ML estimates (not calculations)

ML-DFT (r2SCAN) run on orthorhombic BeLiNaF4 (Pnma, No. 62) finished: linear pressure coefficient of Eg = 105 meV/GPa
ML-DFT (r2SCAN) run on MgLa2Ta2N6 (I4/mmm) finished: linear pressure coefficient of Eg = -4 meV/GPa
ML-DFT (r2SCAN) run on monoclinic Pt3Ra2O8 (C2/m, No. 12) finished: linear pressure coefficient of Eg = 12 meV/GPa
ML-r2SCAN+U run on triclinic V3MnO9 (P1, No. 1) finished: linear pressure coefficient of Eg = -50 meV/GPa
ML-DFT (r2SCAN) run on Pr2Mg3SeS3O14 (P-3m1) (remark: 4f levels left out) finished: linear pressure coefficient of Eg = 18 meV/GPa
ML-DFT (r2SCAN) run on monoclinic FrInS2O8 (C2/m, No. 12) finished: linear pressure coefficient of Eg = 100 meV/GPa
ML-r2SCAN+rVV10 run on C7F8CuIN2O2 (P-1) finished: linear pressure coefficient of Eg = -35 meV/GPa
ML-DFT (r2SCAN) run on trigonal CdCuCaF6 (P-31c, No. 163) finished: linear pressure coefficient of Eg = -15 meV/GPa